Predictions of a model fitted to DFT (not simulated directly):

trigonal SrSb<sub>2</sub>O<sub>6</sub>(10-12) on top of orthorhombic Sc<sub>2</sub>Te<sub>3</sub>(001) by ML-r2SCAN+rVV10 with HSE06 band edges => valence band discontinuity ΔE<sub>v</sub> (positive if higher in SrSb<sub>2</sub>O<sub>6</sub>) -4.23 eV